Values estimated by a neural network for known or invented materials (not simulated directly):

Formula	Space group	System	Method	Remark	Result
PtSnO4	P2_12_12	neutral O-site vacancy, O-rich limit	ML-HSE06	-	energy of formation 2.77 eV
glassy Bi9Ga32Se6Si53	-	-	ML-r²SCAN+rVV10	a learned potential made the glass	Young's modulus E 84 GPa
BiFeO3	R3m	-	ML-HSE06	-	ion-clamped dielectric constant 5.79
C12H12Ho2N2O16	P-1	-	ML-r²SCAN+rVV10	-	hole eff. mass 9.6 mₑ